Learned estimates of DFT results

ML-HSE06 predicts that Ba2PdPt3Sn4 (P-4m2) has an estimated band gap of 0.00 eV.
ML-HSE06 predicts that SrCrMnTe₂ (#119) has an estimated band gap of 1.12 eV.
ML-HSE06 predicts that Ra₂PbTiO₆ (#5) has an estimated band gap of 2.25 eV.
ML-HSE06 predicts that Y₅PtSb₄ (#15) has an estimated band gap of 0.00 eV.